Estimates, from a fitted model

# ML-estimated work function [electron volts]; ML-estimated heat of formation [eV/atom]; ML-estimated elastic modulus [GPa]
GeH6CI3N | 4.76, -0.28, 14.1
WTi3SeS7 | 5.67, -1.24, 78
Zn0.7Sn1.3N2 | 4.70, -0.08, 194
Sn4Te9 | 4.98, -0.21, 34.5
Ga2Sr3Te6 | 4.68, -1.20, 36.7
Ti0.75Ta0.25 | 3.86, -0.03, 70
Ca2CdBiP4Se12 | 5.08, -0.63, 36.0
LaB3.654Si2.436 | 3.77, -0.47, 260